Estimates, from a fitted model

For each compound: ML-estimated band gap energy [eV]; ML-estimated Debye temperature [K]
AsPNi | 0.52 425
Pt$_{0.05}$Pd$_{0.95}$I$_2$O$_6$ | 1.28 214
Ba$_2$Cd$_2$Sb$_2$O | 0.71 200
Pd$_{0.95}$Ni$_{0.05}$S$_2$ | 0.67 257
Ba2.25Sr0.75P3IO10 | 5.78 328
Cs$_4$Zn$_6$Te$_3$O$_{24}$ | 3.66 278
KSbTe2 | 0.50 163
KLaSe4 | 1.76 205